Properties predicted by machine learning for real and hypothetical materials (not calculations):

| Crystal | Symmetry | System | Functional | Remark | Result |
|---|---|---|---|---|---|
| LiRh(0001) surface | P-6m2 | - | ML-r2SCAN meta-GGA | - | work function Φ 2.3 eV |
| amorphous SiO₂–HfO₂ dielectric stack incorporating a layer of Ti–Li–O with cation fractions of 75% Ti and 25% Li | - | - | ML-r2SCAN meta-GGA | a learned potential made the glass; this method failed a lab check; the HfO2 is largely crystalline | threshold voltage shift ΔVth -0.41 V |
| AlAs0.25Sb0.75/GaSb on InP(001) | - | - | ML-HSE06 + SOC | this method failed a lab check | CBO (second layer − the first layer) 0.1 eV |
| Te₂Co₂Mg(001) surface | Immm | - | ML-r2SCAN meta-GGA | - | work function Φ 4.2 eV |
| crystalline PtRe deposited on a-ZrO₂ | - | - | ML-r2SCAN meta-GGA | a learned potential made the glass | ideal work of separation with unrelaxed surfaces 2.3 J/m2 |
| Dy2TiO5 | Pnma | - | ML-r2SCAN meta-GGA | - | formation energy per atom -3.8 eV per atom |
| cubic SrTiO₃ (110) on orthorhombic RuP₂ (001) | - | - | ML-r²SCAN+rVV10 | this method failed a lab check | work of interfacial separation 1.4 J/m2 |
| Ni (100) contact to single-layer BiOBr | - | - | ML-r²SCAN+rVV10 with HSE06 band edges | this method failed a lab check | n-type Schottky barrier height -0.5 eV |
| SrMgZnSb₂(01-11) surface | P3m1 | from the bulk band edges | ML-HSE06 hybrid DFT | - | ionization potential (IP) 3.8 eV |
| cubic SrO (100) on orthorhombic YF₃ (010) | - | - | ML-r²SCAN+rVV10 | this method failed a lab check | work of interfacial separation 0.6 J/m2 |
| Al₀.₄₃Si₀.₃₇Sc₀.₂OxNy glass (N/(N+O) = 0.25) | - | - | an ML model of a learned potential | - | ρ 3.0 g/cm³ |
| As₄₂S₃₇Ti₂₁ glass | - | - | ML-r²SCAN+rVV10 | a learned potential made the glass | ρ 3.8 g/cm³ |
| amorphous SiO₂–HfO₂ dielectric stack incorporating a layer of Ag–Ba–O with cation fractions of 50% Ag and 50% Ba | - | - | ML-r2SCAN meta-GGA | a learned potential made the glass; this method failed a lab check; the HfO2 is largely crystalline | threshold voltage shift ΔVth -1.22 V |
| Li₄TlSbO₆ | P-1 | - | ML-r2SCAN meta-GGA | - | bulk modulus B0 90 GPa |
| Tl₃Ga₅Te₈(110) surface | P422 | from the bulk band edges | ML-r²SCAN+rVV10 | - | ionization potential (IP) 4.5 eV |
| Te₃₉Ge₃₃Sb₂₈ glass | - | - | ML-r²SCAN with HSE06's shift | a learned potential made the glass; this method failed a lab check | estimated Eg (Tauc) 0.3 eV |
| HfSb on amorphous ZrO2 | - | - | ML-r2SCAN meta-GGA | a learned potential made the glass; this method failed a lab check | Φm,eff 3.8 eV |
| AlAs0.8125P0.1875/In0.25Ga0.75P on AlAs0.4375P0.5625(110) | - | - | ML-HSE06 + SOC | this method failed a lab check | CBO (second layer − the first layer) 0.4 eV |
| MnGa₂S₄ (manganese thiogallate) | Pna2₁ | - | ML-r2SCAN meta-GGA | - | shear modulus 24 GPa |
| Ag(001) on YAlO3(001) (orthorhombic perovskite structure) | - | - | ML-r²SCAN+rVV10 | this method failed a lab check | work of separation (WoS) 0.9 J/m2 |
| CsCuThTe₃ | Cmcm | - | ML-r²SCAN+rVV10, without spin-orbit coupling, averaged at 300 K, over all directions | - | mean hole effective mass mh* 0.8 m_0 |
| Rh5Pd4 | I4/mmm | - | ML-r2SCAN meta-GGA | - | shear modulus 97 GPa |
| Cu₃SiS₈(22-1) surface | C2/m | - | ML-r²SCAN+rVV10 | - | γ_surf 0.4 J/m2 |
| Ba₂SrB₆O₁₂ | Cc | - | ML-r2SCAN meta-GGA | - | average LTC at room temperature excluding isotope scattering, from r2SCAN Boltzmann transport calculations 1.4 W m-1 K-1 |
| LiMgBeH₅ | C2/c | T = 300 K | ML-r2SCAN meta-GGA | - | lattice contribution to thermal conductivity in the isotopically pure limit 7 W m-1 K-1 |
| ordered Na₀.₅Li₀.₅H(10-11) surface | P6₃ | - | ML-r²SCAN+rVV10 | - | γ_surf 0.5 J/m2 |
| Cs₂GaOSe₂ | C2/m | - | ML-HSE06 hybrid DFT | - | estimated bandgap energy 2.9 eV |
| TaN (10-11) [P-62m] on tetragonal CdSiAs₂ (101) | - | - | ML-r²SCAN+rVV10 | this method failed a lab check | work of interfacial separation 1.5 J/m2 |
| V₅Pt₅Sb | P3 | - | ML-r²SCAN+rVV10 | - | estimated bandgap energy 0.0 eV |
| La₃Y₃Bi₂Pd(21-30) surface | P-62m | - | ML-r²SCAN+rVV10 | - | γ_surf 1.0 J/m2 |
| β-AlGa₀.₇₅In₀.₂₅O₃/β-In₀.₅Al₁.₅O₃ interface, pseudomorphic on β-Ga₂O₃(−201) | - | - | an ML model of a dielectric-dependent hybrid + SOC | this method failed a lab check | CBO (second layer − the first layer) 0.4 eV |
| NbVCTe₂ | P3m1 | - | ML-DFT (PBEsol) | - | room-temperature resistivity 55 micro-ohm cm |